This document contains no calculations or measurements, only machine-learned estimates of what each named method would give. Some random noise has been added.

Within the ML-predicted r²SCAN approximation, the interface segregation energy (referenced to the dopant inside the semiconductor, negative if the best interface site attracts it) for one Cl atom in an interstitial position at the junction of YGe (CrB type) and Si(110) (remark: an idealized interface) takes the value -3.3 eV.
In this work, the best-site segregation energy (interface minus semiconductor interior) for the P-on-Si substitution in the interfacial region of Rh/Si(111) (remark: an idealized interface) at the ML-predicted r²SCAN level is about -1.3 eV.
In the case of an interstitial Pt atom where W meets Si(100) (remark: an idealized interface), the dopant segregation energy from ML-predicted r²SCAN is -2.79 eV.
For the Cd/Si(110) interface with P on the Si sublattice (remark: an idealized interface), the dopant segregation energy (positive if the dopant prefers the semiconductor interior to every interface site) at the ML-predicted r²SCAN level of theory is -1.0 eV.
